Machine-learning estimates, not calculations

- hafnon (hafnium orthosilicate), V(O)-Zn(Hf) associate: ML-estimated HSE binding energy (energy cost of separating the pair) for Zn(Hf)²⁻ + V(O)⁰ -> (Zn(Hf)-V(O))²⁻ 0.67 eV
- c-indium sesquioxide, Zn(In)-P(In) associate: surrogate HSE (remark: shallow levels aren't counted) (2+/+) thermodynamic transition level above the valence band edge 0.5 eV